formula; space group; case; method; remark; result
Ba2SiP2; P21/c; (010) surface, from the bulk band edges; ML-r²SCAN+rVV10; -; ionization potential 2.5 eV
MoNi12Al3; P4/mmm; -; ML-DFT-r2SCAN; -; plasma frequency 2.2 eV
tetragonal Ca2SiO4; I-42d; -; ML-r²SCANh; -; static relative permittivity 8
tetragonal Bi2Sn3; I4/mmm; -; ML-r²SCAN+rVV10; -; E_form 0.1 eV/atom
Cu4Hf7S16; P-1; -; ML-DFT-r2SCAN; -; electron effective mass m* 0.6 m_e
orthorhombic Bi2TeO6; Aea2; neutral Bi-site vacancy, Bi-rich chemical potentials; ML-DFT-r2SCAN; -; defect formation energy 7.1 eV
MnIn2ZrTe6; R3; -; ML-DFT-r2SCAN; without LO-TO splitting; top zone-centre optical mode 189 cm-1
cubic ZnSe; Fd-3m; (110) facet; an ML model of the study of adsorption in HSE06 (starting from r²SCAN's structures); -; DFT-HSE06 adsorption energy of atomic hydrogen 1.6 eV
K11Zn8InF28; C2/m; (110) surface; ML-r²SCAN+rVV10; -; ionization potential 5.4 eV
layered boron nitride-structured BN (0001) with a Cd (0001) overlayer; -; -; ML-r²SCAN+rVV10 with HSE06 band edges; -; electron injection barrier 2.7 eV
monoclinic Bi2In4S9 (001) on top of hexagonal Ti (0001); -; -; ML-r²SCAN+rVV10; this method failed a lab check; work per unit area to separate the interface into two free surfaces 3.5 J m⁻²
orthorhombic ZrGeTe4; Cmc21; substitutional Nb impurity at the Te site; ML-r²SCAN+rVV10 with HSE06 band edges; further charges may be stable; (+/0) level relative to the valence band maximum 0.2 eV
SrHgGe; P63mc; (10-13) surface; ML-DFT-r2SCAN; -; surface energy σ 0.7 J m⁻²
triclinic C4H9NaO7; P-1; O diffusion via vacancies, ion charge: -2, path: the easiest; ML-r²SCAN on a learned potential's paths; -; migration energy barrier 0.8 eV
K7TaS6; R3; -; ML-DFT-r2SCAN; -; average lattice thermal conductivity κ_L at 300 K without isotope scattering (Boltzmann transport equation, r2SCAN) 0.6 W/mK
orthorhombic SnCdLi2Te2Se2; Fmm2; interstitial H; an ML model of the study of a defect (r²SCAN+rVV10, against HSE06's band edges); further charges may be stable; defect formation energy at mid-gap under the most favorable growth conditions 1.5 eV